Neural-network predictions for materials that may not exist (not simulated directly).

ML-r2SCAN run on PdSnCuZnBa (I-4m2) finished: longitudinal sound speed = 3.45 km/s
ML-r2SCAN+rVV10 run on C9H11ClAs4 (P-1) finished: longitudinal sound speed = 2.78 km/s